Predictions of a model fitted to DFT for materials that may not exist (not first-principles results)

ML-r²SCAN with HSE06 band edges gives N substituting for O (N_O) in calcium gallate (Pna2_1) (defect formation energy minimized over growth conditions) (remark: further charges may be stable) a formation energy with Fermi level at valence band top (charge +2) of -0.8 eV. ML-r²SCAN+rVV10 shifted to the HSE06 gap gives ZnICl (Cmmm) a birefringence at 589 nm of 0.17. ML-r2SCAN predicts that the neutral Ga vacancy (V_Ga) in intermetallic MgPtGa2 (Immm) (μ_Ga at the Ga-rich limit) has a change of net moment of 0.0 μB. ML-r²SCAN+rVV10 gives Mn6H16N6NiS2 (P-1) a distance to the next conduction band of 0.2 eV.